Crystal & Symmetry & Theory & Result \\
\hline
Co16Os7Au49 & P-3m1 & ML-r2SCAN meta-GGA & Drude plasma energy ħΩ_p 3.68 eV \\
(0001) RhAl12 surface & No. 166 & ML-r2SCAN meta-GGA & O adsorption energy (r2SCAN) -1.82 eV \\